ML estimates for real and hypothetical materials (not first-principles results).

ML-r²SCAN run on Mo, Y as a dilute alloying solute finished: heat of solution with respect to the pure elemental solute = 1.68 eV
ML-r²SCAN run on Au, Pd as a dilute alloying solute finished: heat of solution with respect to the pure elemental solute = -0.25 eV